Approximate values from a learned model.

ML-HSE06+SOC predicts that a HgxZn1−xSe (x = 0.5)/AlxGa1−xAs (x = 0.6875) heterostructure, (001) orientation, at the in-plane lattice constant of GaAs (remark: this method failed a lab check) has a valence-band edge of Hg0.5Zn0.5Se above that of Al0.6875Ga0.3125As of -0.04 eV. ML-HSE06+SOC gives a GaAs/Al0.3125Ga0.6875As0.9375Sb0.0625 heterostructure, (110) orientation, at the in-plane lattice constant of GaAs (remark: this method failed a lab check) a valence-band edge of GaAs above that of Al0.3125Ga0.6875As0.9375Sb0.0625 of 0.04 eV. ML-HSE06+SOC predicts that an In0.5625Ga0.4375As0.3125Sb0.6875/InxAl1−xSb (x = 0.1875) heterostructure, (001) orientation, at the in-plane lattice constant of AlAs0.125Sb0.875 (remark: this method failed a lab check) has a valence-band edge of In0.5625Ga0.4375As0.3125Sb0.6875 above that of In0.1875Al0.8125Sb of 0.21 eV. ML-HSE06+SOC predicts that an In0.0625Al0.25Ga0.6875As0.125P0.875/AlP1−xSbx (x = 0.1875) heterostructure, (001) orientation, at the in-plane lattice constant of GaAs (remark: this method failed a lab check) has a valence-band edge of In0.0625Al0.25Ga0.6875As0.125P0.875 above that of AlP0.8125Sb0.1875 of 0.04 eV. ML-HSE06+SOC predicts that an Al0.9375Ga0.0625As0.5625N0.4375/In0.6875Ga0.3125P0.3125Sb0.6875 heterostructure, (110) orientation, at the in-plane lattice constant of InP (remark: this method failed a lab check) has a valence-band edge of Al0.9375Ga0.0625As0.5625N0.4375 above that of In0.6875Ga0.3125P0.3125Sb0.6875 of -1.28 eV. ML-HSE06+SOC gives an AlxGa1−xAs (x = 0.25)/Si1−xGex (x = 0.40625) heterostructure, (001) orientation, at the in-plane lattice constant of Ge (remark: this method failed a lab check) a valence-band edge of Al0.25Ga0.75As above that of Si0.59375Ge0.40625 of -0.30 eV. ML-HSE06+SOC predicts that an InxGa1−xAs (x = 0.3125)/Si1−xGex (x = 0.6875) heterostructure, (001) orientation, at the in-plane lattice constant of In0.125Ga0.875As (remark: this method failed a lab check) has a valence-band edge of In0.3125Ga0.6875As above that of Si0.3125Ge0.6875 of -0.27 eV. ML-HSE06+SOC predicts that an AlxGa1−xP (x = 0.5)/AlP heterostructure, (110) orientation, at the in-plane lattice constant of GaAs (remark: this method failed a lab check) has a valence-band edge of Al0.5Ga0.5P above that of AlP of 0.30 eV. ML-HSE06+SOC predicts that an AlAs1−xSbx (x = 0.3125)/AlAs1−xPx (x = 0.3125) heterostructure, (001) orientation, at the in-plane lattice constant of GaAs (remark: this method failed a lab check) has a valence-band edge of AlAs0.6875Sb0.3125 above that of AlAs0.6875P0.3125 of 0.75 eV. ML-HSE06+SOC gives CdS0.75Te0.25/In0.25Al0.25Ga0.5As on InP(110) (remark: this method failed a lab check) a valence-band edge of CdS0.75Te0.25 above that of In0.25Al0.25Ga0.5As of -0.62 eV. ML-HSE06+SOC predicts that a GaAs1−xPx (x = 0.3125)/Zn0.8125Cd0.1875S0.5625Se0.4375 heterostructure, (001) orientation, at the in-plane lattice constant of GaAs (remark: this method failed a lab check) has a valence-band edge of GaAs0.6875P0.3125 above that of Zn0.8125Cd0.1875S0.5625Se0.4375 of 1.05 eV. ML-HSE06+SOC predicts that an InxAl1−xP (x = 0.1875)/AlAs1−xPx (x = 0.75) heterostructure, (001) orientation, at the in-plane lattice constant of AlAs0.25P0.75 (remark: this method failed a lab check) has a valence-band edge of In0.1875Al0.8125P above that of AlAs0.25P0.75 of -0.03 eV. ML-HSE06+SOC predicts that a ZnSe1−xTex (x = 0.3125)/InxGa1−xP (x = 0.6875) heterostructure, (110) orientation, at the in-plane lattice constant of ZnSe (remark: this method failed a lab check) has a valence-band edge of ZnSe0.6875Te0.3125 above that of In0.6875Ga0.3125P of 0.02 eV. ML-HSE06+SOC gives an InAs1−xSbx (x = 0.0625)/In0.5625Al0.4375As0.75Sb0.25 heterostructure, (110) orientation, at the in-plane lattice constant of Cd0.125Mg0.875Se (remark: this method failed a lab check) a valence-band edge of InAs0.9375Sb0.0625 above that of In0.5625Al0.4375As0.75Sb0.25 of 0.13 eV. ML-HSE06+SOC gives a GaAs1−xSbx (x = 0.0625)/MgSe heterostructure, (001) orientation, at the in-plane lattice constant of GaAs (remark: this method failed a lab check) a valence-band edge of GaAs0.9375Sb0.0625 above that of MgSe of 1.89 eV. ML-HSE06+SOC predicts that an AlxGa1−xN (x = 0.375)/In0.0625Al0.625Ga0.3125N heterostructure, (0001) orientation, at the in-plane lattice constant of In0.125Ga0.875N (remark: this method failed a lab check) has a valence-band edge of Al0.375Ga0.625N above that of In0.0625Al0.625Ga0.3125N of 0.10 eV. ML-HSE06+SOC gives an InxAl1−xP (x = 0.125)/GaP heterostructure, (001) orientation, at the in-plane lattice constant of GaAs (remark: this method failed a lab check) a valence-band edge of In0.125Al0.875P above that of GaP of -0.56 eV. ML-HSE06+SOC gives an Al0.5625Ga0.4375As0.9375Sb0.0625/In0.25Al0.6875Ga0.0625As heterostructure, (001) orientation, at the in-plane lattice constant of GaAs (remark: this method failed a lab check) a valence-band edge of Al0.5625Ga0.4375As0.9375Sb0.0625 above that of In0.25Al0.6875Ga0.0625As of 0.12 eV. ML-HSE06+SOC predicts that an AlxGa1−xP (x = 0.6875)/InxAl1−xAs (x = 0.125) heterostructure, (001) orientation, at the in-plane lattice constant of Al0.75Ga0.25P (remark: this method failed a lab check) has a valence-band edge of Al0.6875Ga0.3125P above that of In0.125Al0.875As of -0.66 eV. ML-HSE06+SOC predicts that GaAs0.5P0.5/Al0.8125Ga0.1875As on GaAs(001) (remark: this method failed a lab check) has a valence-band edge of GaAs0.5P0.5 above that of Al0.8125Ga0.1875As of 0.33 eV. ML-HSE06+SOC gives an InxGa1−xAs (x = 0.3125)/CdS1−xSex (x = 0.1875) heterostructure, (001) orientation, at the in-plane lattice constant of InP (remark: this method failed a lab check) a valence-band edge of In0.3125Ga0.6875As above that of CdS0.8125Se0.1875 of 1.26 eV. ML-HSE06+SOC predicts that a GaAs1−xSbx (x = 0.625)/In0.9375Al0.0625As0.4375P0.5625 heterostructure, (110) orientation, at the in-plane lattice constant of InAs (remark: this method failed a lab check) has a valence-band edge of GaAs0.375Sb0.625 above that of In0.9375Al0.0625As0.4375P0.5625 of 0.66 eV. ML-HSE06+SOC predicts that an InxGa1−xAs (x = 0.75)/InxAl1−xP (x = 0.25) heterostructure, (001) orientation, at the in-plane lattice constant of In0.875Al0.125P (remark: this method failed a lab check) has a valence-band edge of In0.75Ga0.25As above that of In0.25Al0.75P of 0.72 eV. ML-HSE06+SOC gives an InxGa1−xAs (x = 0.4375)/Al0.1875Ga0.8125As0.25P0.75 heterostructure, (001) orientation, at the in-plane lattice constant of InP (remark: this method failed a lab check) a valence-band edge of In0.4375Ga0.5625As above that of Al0.1875Ga0.8125As0.25P0.75 of 0.09 eV. ML-HSE06+SOC gives GaAs0.5Sb0.5/In0.5Al0.5As0.5Sb0.5 on InP(001) (remark: this method failed a lab check) a valence-band edge of GaAs0.5Sb0.5 above that of In0.5Al0.5As0.5Sb0.5 of 0.07 eV. ML-HSE06+SOC gives a Hg0.125Mg0.875Se0.0625Te0.9375/HgTe heterostructure, (001) orientation, at the in-plane lattice constant of CdTe (remark: this method failed a lab check) a valence-band edge of Hg0.125Mg0.875Se0.0625Te0.9375 above that of HgTe of -0.89 eV. ML-HSE06+SOC gives Zn0.625Cd0.375Te/In0.8125Al0.1875As0.6875Sb0.3125 on Zn0.75Cd0.25Te(001) (remark: this method failed a lab check) a valence-band edge of Zn0.625Cd0.375Te above that of In0.8125Al0.1875As0.6875Sb0.3125 of -0.26 eV. ML-HSE06+SOC predicts that an In0.8125Al0.1875As0.4375P0.5625/GaAs1−xSbx (x = 0.375) heterostructure, (001) orientation, at the in-plane lattice constant of Si0.5Ge0.5 (remark: this method failed a lab check) has a valence-band edge of In0.8125Al0.1875As0.4375P0.5625 above that of GaAs0.625Sb0.375 of -0.68 eV. ML-HSE06+SOC predicts that an InAs/InxAl1−xAs (x = 0.375) heterostructure, (001) orientation, at the in-plane lattice constant of InP (remark: this method failed a lab check) has a valence-band edge of InAs above that of In0.375Al0.625As of 0.42 eV. ML-HSE06+SOC gives a Si1−xGex (x = 0.96875)/GaAs0.125P0.5625Sb0.3125 heterostructure, (110) orientation, at the in-plane lattice constant of GaAs (remark: this method failed a lab check) a valence-band edge of Si0.03125Ge0.96875 above that of GaAs0.125P0.5625Sb0.3125 of 0.39 eV. ML-HSE06+SOC predicts that In0.3125Ga0.6875Sb/AlSb on InP(001) (remark: this method failed a lab check) has a valence-band edge of In0.3125Ga0.6875Sb above that of AlSb of 0.58 eV. ML-HSE06+SOC predicts that Si0.46875Ge0.4375Sn0.09375/Ge on InP(001) (remark: this method failed a lab check) has a valence-band edge of Si0.46875Ge0.4375Sn0.09375 above that of Ge of -0.23 eV.